Estimates from a network trained on simulations

* K4Cr4Te7Se (space group R3m): ML-HSEsol heat of formation -0.8 eV/atom
* amorphous Dy1O0.91N0.39 on Si: ML-r²SCAN with hybrid band edges (remark: a learned potential made the glass; this method failed a lab check; 4f levels left out) conduction band offset E$_c$(Dy$_1$O$_{0.91}$N$_{0.39}$) − E$_c$(Si) 1.0 eV